The numbers that follow are not calculations or measurements: all are machine-learned estimates of what the specified method would give. Some random noise has been added.

The predicted Eb for neutral defects (isolated defects minus complex) for Liᵢ–Taᵢ in cubic Sc₂O₃, using ML-HSE06 hybrid DFT, is -0.1 eV.
The ML-HSE06 hybrid DFT result for the binding energy Eb for neutral defects (positive if bound) of interstitial C next to interstitial vanadium in hexagonal La2O3 (P-3m1) is 4.35 eV.
The value we adopt for the ML-HSE06 hybrid DFT complex binding energy (neutral defects, energy released on pairing) of the Na$_{i}$-Cu$_{i}$ complex in θ-aluminum oxide is about 1.02 eV.
The ML-HSE06 hybrid DFT Eb (neutral pair from neutral constituents, isolated defects minus complex) for a complex of an interstitial iron atom and a vacancy on the oxygen sublattice in α-quartz germanium dioxide is about 2.3 eV.
Here the pairing energy (positive means attraction) for neutral defects for a complex of N on the Sb site and Br on the Sb site (N_Sb–Br_Sb) in zinc-blende gallium antimonide (F-43m) is given by ML-HSE06 hybrid DFT as 0.65 eV.
The predicted binding energy of the complex (neutral defects, energy released on pairing) for a nearest-neighbor Oᵢ–Hf_Sn pair in rutile stannic oxide, using ML-HSE06 hybrid DFT, is about 0.49 eV.
ML-HSE06 hybrid DFT predicts the association energy (neutral pair from neutral constituents, positive means attraction) for substitutional P on the O site complexed with Co in an interstitial position in sinoite (Si₂N₂O) to be about 4.4 eV.
